Compound, Space group, Method, Effective mass of electrons [m0]
Pd2SeBr2, "I41/amd, tetragonal", ML-r2SCAN+rVV10, 0.75
HoTlF7, P21/c, ML-DFT (r2SCAN), 7.3